Machine-learning estimates, not calculations

[estimated HSE06] SiGe, ordered as zinc blende (the real alloy is random), nearest-neighbor pair of a Si interstitial and Be on the Si site: binding energy of the complex formed via Be_Si(-2) + Si_i(+2) + h⁺ → Be_Si–Si_i(+1) = 2.07 eV